Surrogate-model predictions

Ru interstitial migration in wurtzite ZnO (doubly positive) was studied in ML-predicted HSE06 hybrid DFT, where its migration barrier equals 1.51 eV.
The (C(N) + Y(Ga)) complex in wurtzite GaN in P63mc, hexagonal was studied in ML-estimated HSE06 hybrid DFT, where its binding energy (positive if they attract) (between neutral defects) equals 0.18 eV.